## Cd6Co11Ga2O26 [P-3m1]
ML-r²SCAN+U results
ΔE to next VB (same spin): 0.004 eV

## Cs4PuO5 [Amm2]
ML-r²SCAN+rVV10 results
ΔE to next VB (same spin): 0.765 eV

## Eu₇I₂F₁₂ [P6̄, #174]
ML-r2SCAN meta-GGA results
ΔE to next VB (same spin): 0.000 eV

## K₄U₃NdTe₁₂ [Im3̄m, #229]
ML-r²SCAN+U results
ΔE to next VB (same spin): 0.005 eV

## CoRh₂Se₄ [Fd3̄m, #227]
ML-r2SCAN meta-GGA results
ΔE to next VB (same spin): 0.009 eV

## perovskite TlCoF₃
ML-r²SCAN+U results
ΔE to next VB (same spin): 0.000 eV

## BaGeRuO₅ [Pm, #6]
ML-r2SCAN meta-GGA results
ΔE to next VB (same spin): 0.039 eV

## Ba₃Pu₂O₅Te₂ [I4/mmm, #139]
ML-r2SCAN meta-GGA results
ΔE to next VB (same spin): 0.007 eV

## GaV₂O₆ [P4₂nm, #102]
ML-r²SCAN+U results
ΔE to next VB (same spin): 0.000 eV

## CoFe₃(VO₄)₄ [Pm, #6]
ML-r²SCAN+U results
ΔE to next VB (same spin): 0.072 eV

## TlNiHg₃O₈ [C2/m, #12]
ML-r²SCAN+U results
ΔE to next VB (same spin): 0.153 eV

## VAlO2(O2) [P-1]
ML-r2SCAN meta-GGA results
ΔE to next VB (same spin): 0.008 eV